ML estimates for known or invented materials (not first-principles results):

| formula | symmetry | case | functional | result |
|---|---|---|---|---|
| CaCoOsSi₂(112) | I4̄m2 | - | ML-DFT (r2SCAN) | r²SCAN adsorption energy of H -0.97 eV |
| CaCoO2 | P4/mmm | (001) surface | ML-DFT (r2SCAN) | ΔE_ads(COOH) at the r²SCAN level -0.98 eV |
| N₃Zr₄(100) | Pm3̄m | - | ML-DFT (r2SCAN) | r²SCAN adsorption energy of Cl -2.91 eV |
| Co₂PtTi(211) | Fm3̄m | - | ML-RPBE | RPBE adsorption energy of H -0.57 eV |
| Co₂Ge₂Nb(011̄2) | P3̄m1 | - | ML-RPBE | RPBE adsorption energy of H -0.46 eV |
| B₄UV(041) | Pbam | - | ML-RPBE | RPBE adsorption energy of NH₃ -0.94 eV |
| CaZnCo16SnN4 | P4/nmm | (001) surface | ML-RPBE | RPBE adsorption energy of HCOO -2.04 eV |
| BaCuNi(101̄) | P2₁/m | - | ML-RPBE | RPBE adsorption energy of CO -1.45 eV |